Machine-learning estimates, not calculations

## Fd-3m Ge(110)/P4/nmm LaOCl(001) stack
estimated r²SCAN+rVV10 results
work of separation per unit area: 0.19 J/m2

## P6<sub>3</sub>/mmc CuAlO<sub>2</sub>(10-10)/I-42m Cu<sub>2</sub>CdGeSe<sub>4</sub>(001) stack
estimated r²SCAN+rVV10 results
work of separation per unit area: 0.41 J/m2

## P4/nmm SmSF(001)/P6<sub>3</sub>/mmc Li<sub>3</sub>As(10-10) stack
estimated r²SCAN+rVV10 results
work of separation per unit area: 0.56 J/m2

## Pm-3m YbIn(100)/Pm-3m Mg<sub>3</sub>NF<sub>3</sub>(100) stack
estimated r²SCAN+rVV10 results
remark: this method failed a lab check: work of separation
work of separation per unit area: 0.85 J/m2

## Fd-3m Fe<sub>3</sub>O<sub>4</sub>(100)/Pm-3m Pd<sub>3</sub>Sn(110) stack
estimated r²SCAN+rVV10 results
work of separation per unit area: 1.73 J/m2

## R-3 MnTiO<sub>3</sub>(0001)/Pnma SrCaGe(100) stack
estimated r²SCAN+rVV10 results
work of separation per unit area: 1.84 J/m2

## I-4 Cu2ZnSnS4(001) on Pnma NaMgF3(101)
estimated r²SCAN+rVV10 results
work of separation per unit area: 0.76 J/m2

## P4/mmm CuAu(110)/P2<sub>1</sub>/m Ir<sub>4</sub>Si<sub>5</sub>(001) stack
estimated r²SCAN+rVV10 results
work of separation per unit area: 2.76 J/m2

## BaO-terminated BaTiO<sub>3</sub>(001) (cubic perovskite type)/Os(0001) interface
estimated r²SCAN+rVV10 results
remark: this method failed a lab check: a work of adhesion's change between two substrates
interface separation energy: 0.88 J/m2

## Fm-3m ZrC(100)/Pnma MoGe<sub>2</sub>(101) stack
estimated r²SCAN+rVV10 results
work of separation per unit area: 2.36 J/m2

## R-3m Ca<sub>2</sub>PI(0001)/P4<sub>1</sub>2<sub>1</sub>2 SiO<sub>2</sub>(101) stack
estimated r²SCAN+rVV10 results
work of separation per unit area: 1.26 J/m2

## Im-3m Fe(111)/R-3m SrSn<sub>2</sub>As<sub>2</sub>(0001) stack
estimated r²SCAN+rVV10 results
work of separation per unit area: 2.64 J/m2

## Pm-3m YMg(100)/P6<sub>3</sub>/mmc Lu(10-10) stack
estimated r²SCAN+rVV10 results
work of separation per unit area: 2.05 J/m2

## Mo-terminated Mo<sub>3</sub>Si(110) (A15 type)/Re(0001) interface
estimated r²SCAN+rVV10 results
remark: this method has passed no lab check, and failed one on pairs that react
interface separation energy: 5.07 J/m2

## TiN(001) on LaInO3(100) (orthorhombic perovskite structure)
estimated r²SCAN+rVV10 results
remark: this method failed a lab check: a work of adhesion's change between two substrates
interface separation energy: 1.95 J/m2

## Fd-3m Ti<sub>2</sub>C(110)/Fm-3m Th(110) stack
estimated r²SCAN+rVV10 results
work of separation per unit area: 3.25 J/m2

## I4/m Nb<sub>5</sub>Se<sub>4</sub>(110)/Pm-3m Ti<sub>3</sub>AlN(110) stack
estimated r²SCAN+rVV10 results
work of separation per unit area: 2.6 J/m2

## Fm-3m Ba<sub>2</sub>MgWO<sub>6</sub>(100)/Pm-3m RbGeI<sub>3</sub>(100) stack
estimated r²SCAN+rVV10 results
work of separation per unit area: 0.78 J/m2

## Pm-3m TbZn(111) on Fm-3m LiI(111)
estimated r²SCAN+rVV10 results
remark: this method failed a lab check: work of separation
work of separation per unit area: 0.99 J/m2

## F-43m CdS(100)/Cmme Pb<sub>2</sub>OClF(010) stack
estimated r²SCAN+rVV10 results
work of separation per unit area: 1.17 J/m2

## P6/mmm SrPd<sub>5</sub>(0001)/Pm-3m ZrRh<sub>3</sub>(100) stack
estimated r²SCAN+rVV10 results
work of separation per unit area: 4.43 J/m2

## P6/mmm YB<sub>2</sub>(10-11)/I4/mmm MoSi<sub>2</sub>(001) stack
estimated r²SCAN+rVV10 results
work of separation per unit area: 2.73 J/m2

## I4/m Nb<sub>5</sub>Te<sub>4</sub>(110)/I4/mmm Hf<sub>3</sub>Te<sub>2</sub>(001) stack
estimated r²SCAN+rVV10 results
work of separation per unit area: 0.4 J/m2

## Fm-3m VN(100)/P6/mmm ScB<sub>2</sub>(11-20) stack
estimated r²SCAN+rVV10 results
work of separation per unit area: 2.82 J/m2

## Pm-3m TiRe(100) on R-3c LaCuO3(11-20)
estimated r²SCAN+rVV10 results
work of separation per unit area: 5.71 J/m2

## Cmc21 SrBi2Ta2O9(100) on I41/a BaWO4(001)
estimated r²SCAN+rVV10 results
work of separation per unit area: 1.02 J/m2

## SiO<sub>2</sub>(110) (rutile structure)/Os(0001) interface
estimated r²SCAN+rVV10 results
remark: this method failed a lab check: a work of adhesion's change between two substrates
interface separation energy: 1.05 J/m2

## Cmmm BiTi<sub>8</sub>O<sub>7</sub>(010)/Fm-3m Cu(100) stack
estimated r²SCAN+rVV10 results
work of separation per unit area: 2.24 J/m2

## P4<sub>2</sub>/mnm RuO<sub>2</sub>(110)/Im-3m V(100) stack
estimated r²SCAN+rVV10 results
work of separation per unit area: 6.13 J/m2

## Pnnm Zr<sub>2</sub>Se(100)/Pnma CuSbS<sub>2</sub>(001) stack
estimated r²SCAN+rVV10 results
remark: this method failed a lab check: work of separation
work of separation per unit area: 1.82 J/m2

## P6<sub>3</sub>/mmc Os(10-11)/P-1 HfZrO<sub>4</sub>(001) [baddeleyite (001)] stack
estimated r²SCAN+rVV10 results
remark: this method failed a lab check: work of separation
work of separation per unit area: 2.1 J/m2

## P6/mmm ZrB2(11-20) on Fm-3m Pd(111)
estimated r²SCAN+rVV10 results
work of separation per unit area: 4.74 J/m2